Values estimated by a neural network for materials that may not exist (not calculations)

With ML-r2SCAN, we obtain for the (001) surface of NiSrF6 (P4_2/mcm, No. 132) a surface energy σ of 0.37 J m-2.

With ML-r2SCAN, we obtain for the (211) surface of GaAu2La2 (P4/mbm, No. 127) a surface energy σ of 0.87 J m-2.